These calculated values have been blurred a little, so none is exact

{"formula": "AlAs", "case": "vacancy-assisted In on Al sites (with V_Al) with charge -3, zinc-blende", "xc": "approximate HSE06", "diffusion barrier (in all three dimensions) [eV]": 1.97}
{"formula": "silicon", "case": "mobile interstitial Hf in the 0 charge state, unpaired electrons: 2", "xc": "approximate HSE06", "remark": "If the spin changes on the way, to 0 unpaired electrons, the barrier in HSE06 could be as low as 2.17 eV", "kinetic barrier to long-range diffusion (in all three dimensions) [eV]": 2.44}
{"formula": "YOF", "case": "Fe_i^+1, rhombohedral, unpaired electrons: 3", "xc": "approximate HSE06", "rate-limiting migration barrier (within the (0 0 1) plane) [eV]": 2.25}
{"formula": "Nb", "case": "substitutional Co on the Nb sublattice diffusing with a Nb vacancy, bcc", "xc": "approximate r2SCAN", "migration enthalpy (in all three dimensions) [eV]": 1.55}
{"formula": "rhombohedral LaAlO3", "case": "interstitial In atoms carrying total charge +3", "xc": "approximate r2SCAN", "remark": "The lowest form distorts the whole of the smaller supercell, so paths through it had only the larger one's lighter search", "rate-limiting migration barrier (in all three dimensions) [eV]": 1.12}
{"formula": "cubic BN", "case": "B-site Mg with an adjacent B vacancy carrying total charge -4", "xc": "approximate HSE06", "remark": "The guest and the vacancy have formal charges of one sign, so they may repel, and be kept together only by the definition", "migration barrier (in all three dimensions) [eV]": 3.5}
{"formula": "ZrO2", "sg": "P21/c", "case": "interstitial La diffusion, monoclinic, charge +3", "xc": "approximate HSE06", "rate-limiting migration barrier (along [1 -1 0]) [eV]": 1.82}
{"formula": "TiO2", "case": "Br in interstitial configuration carrying total charge +1, rutile", "xc": "approximate r2SCAN", "migration barrier (in all three dimensions) [eV]": 1.1}
{"formula": "SiC", "sg": "F-43m", "case": "interstitially diffusing Mo, q = 0, 3C", "xc": "approximate r2SCAN", "migration barrier (in all three dimensions) [eV]": 2.43}
{"formula": "ZnTe", "sg": "F-43m", "case": "interstitially diffusing F in charge state -1, zinc-blende", "xc": "approximate HSE06", "migration enthalpy (in all three dimensions) [eV]": 1.2}
{"formula": "α-Al2O3", "case": "Fe on the Al site paired with a Al vacancy carrying total charge -3, unpaired electrons: 5", "xc": "approximate HSE06", "remark": "1 of the search's elastic bands or relaxations gave no result, which could hide a lower path", "migration enthalpy (in all three dimensions) [eV]": 2.33}
{"formula": "CdTe", "sg": "F-43m", "case": "arsenic hopping via vacancies, zinc-blende, on Te's site, paired with a vacancy of Te, charge +1", "xc": "approximate HSE06", "kinetic barrier to long-range diffusion (in all three dimensions) [eV]": 1.95}